Estimates, from a fitted model

For each compound: ML-estimated band gap [electron volts]; ML-estimated average volume per atom [Å³]; ML-estimated static dielectric constant; ML-estimated melting point T_m [kelvin]; ML-estimated Young's modulus [gigapascals]
EuFe0.3In0.7O3 | 2.5 12.81 20.2 1915 179
Ag2In2SiS6 | 2.4 22.4 10.2 1173 46.5
P21/c Ca2ScPO6 | 5.1 11.02 17.1 2089 230
Cs0.85K0.15HgSbSe3 | 1.7 32.2 17.4 789 24.7
Li5CoHO4 | 3.3 9.24 8.9 1167 91
GaP0.6Sb0.4 (F-43m, No. 216) | 1.5 23.3 13.5 1179 110
Dy0.94Er0.06VO4 | 3.7 13.39 11.1 2049 138
As0.9Si0.1 | 1.0 22.8 18.1 808 60
Ba2Sm0.92Dy0.08TaO6 | 4.4 15.55 38.2 2713 181
Ba2Ag0.92Cu0.08Si3 | 0.20 26.4 22.1 1416 78
Li2Fe0.19Mn0.81O2 | 3.3 9.45 12.3 1424 132
Ca4P2Se | 1.9 25.1 18.4 1810 78
R-3 Cs0.95K0.05RhF6 | 1.7 17.25 6.3 546 20.6
Ag2K2Se4Ti | 1.8 27.1 9.6 1106 30.7
R-3m Hf0.08Zr0.92NF | 3.1 12.23 22.0 2064 212
Hg3Te2F2 | 2.2 23.3 21.5 756 33.3
GaSe0.8Te0.8 | 1.6 28.6 10.6 1147 48.2
N0.25C0.75 | 2.8 11.20 4.23 1065 84
CdSe0.9Te0.1 | 1.6 28.4 10.1 1438 42.6
Li2RbK3Se3 | 3.0 28.2 8.3 1051 30.7
CsEu2Ag3Se5 | 1.2 26.8 13.8 1212 43.8
Cu3CdO4 | 1.3 11.37 11.7 1284 98
TbSbSe2O | 0.9 22.2 51 1337 73
Cs0.52Li0.48Ru4O8 | 0.20 11.70 20.3 1488 145